Surrogate-model predictions

With surrogate r2SCAN+rVV10, we obtain for C2/c Ta6S(10-1) on P42/mnm RuO2(100) a work of separation of 4.9 J/m².

Calculations on Pnma SrH2(001) on Fm-3m SnTe(100) with surrogate r2SCAN+rVV10 yield a work of separation of 0.5 J/m².

With surrogate r2SCAN+rVV10, we obtain for Co(0001) in contact with Hf-ended HfB2(0001) (remark: this method has passed no lab check, and failed one on pairs that react) a work of separation of 5.2 J/m².

With surrogate r2SCAN+rVV10, we obtain for ThSe2(100) with a Nb5B6(010) overlayer (remark: this method failed a lab check: work of separation) a work of separation of 2.1 J/m².